# Neural-network predictions for known or invented materials (not simulated directly)

Calculations on Sr2Ta3PdRu2Pt2 in P-1 with ML-r2SCAN yield a highest plasma frequency ωp in any direction of 3.30 eV.
With ML-r2SCAN, we obtain for Al1 Mg5 Ni6 in Fmmm a highest plasma frequency ωp in any direction of 6.05 eV.
Calculations on Ca12 Fe2 In15 La6 Sb1 in Imm2 with ML-r2SCAN yield a highest plasma frequency ωp in any direction of 1.79 eV.
Calculations on Bi4 Sc3 Sr1 in P2/c with ML-r²SCAN+rVV10 yield a highest plasma frequency ωp in any direction of 3.00 eV.
Calculations on V6WCr in Cmmm with ML-r2SCAN yield a highest plasma frequency ωp in any direction of 5.79 eV.
With ML-r2SCAN, we obtain for Ni3TiSi2 in Immm a highest plasma frequency ωp in any direction of 2.69 eV.
With ML-r2SCAN, we obtain for Ga3 Nb5 in I4/mcm a highest plasma frequency ωp in any direction of 3.29 eV.
Calculations on Sn1 Ti2 in P4/nmm with ML-r2SCAN yield a highest plasma frequency ωp in any direction of 2.66 eV.
With ML-r2SCAN, we obtain for Fe1 Mn4 Te2 in C2 a highest plasma frequency ωp in any direction of 1.31 eV.
With ML-r2SCAN, we obtain for C2 Sc3 Si1 in P6_3/mmc a highest plasma frequency ωp in any direction of 4.88 eV.
Calculations on Ca4 Cu12 Ge3 Pd1 in P4/nmm with ML-r2SCAN yield a highest plasma frequency ωp in any direction of 4.66 eV.
Calculations on Ba1 Cr1 Cu1 S3 in Cmcm with ML-r2SCAN yield a highest plasma frequency ωp in any direction of 0.65 eV.
With ML-r2SCAN, we obtain for Fe3 Ni6 Rh7 Sb6 in P-31m a highest plasma frequency ωp in any direction of 2.99 eV.
With ML-r2SCAN, we obtain for Au1 Ge4 Ir3 Lu2 in P-4m2 a highest plasma frequency ωp in any direction of 4.96 eV.
With ML-r2SCAN, we obtain for Ir1 Mn1 Sr1 Ta2 in I-4m2 a highest plasma frequency ωp in any direction of 2.92 eV.
Calculations on Ba1 Ir1 Sr4 in C2/c with ML-r2SCAN yield a highest plasma frequency ωp in any direction of 2.02 eV.
With ML-r2SCAN, we obtain for Ga2 La6 Pd1 in Amm2 a highest plasma frequency ωp in any direction of 2.10 eV.
With ML-r2SCAN, we obtain for Co4 O1 in Imma a highest plasma frequency ωp in any direction of 3.60 eV.
With ML-r²SCAN+rVV10, we obtain for Eu7Er8YTe16 in R-3m a highest plasma frequency ωp in any direction of 2.97 eV.
Calculations on AgCuGe2Se4 in Fmm2 with ML-r²SCAN+rVV10 yield a highest plasma frequency ωp in any direction of 4.11 eV.
With ML-r2SCAN, we obtain for Ni1 Sb9 Zr5 in P4/n a highest plasma frequency ωp in any direction of 3.51 eV.
With ML-r2SCAN, we obtain for Co1 Mg4 Si3 Sr2 in P-4m2 a highest plasma frequency ωp in any direction of 3.45 eV.
Calculations on Nb1 V3 W2 in Cmmm with ML-r2SCAN yield a highest plasma frequency ωp in any direction of 6.97 eV.
Calculations on Ca4 La1 Se5 in P-1 with ML-r²SCAN+rVV10 yield a highest plasma frequency ωp in any direction of 2.86 eV.